ZrNb4GaCN2 (space group R3m) by ML-DFT-r2SCAN => plasma frequency 3.52 eV
a-S-Sb-P-Ge (41 at.% Sb, 7 at.% P and 6 at.% Ge, balance S) by ML-r2SCAN+rVV10 (remark: a learned potential made the glass) => Young's modulus 22.8 GPa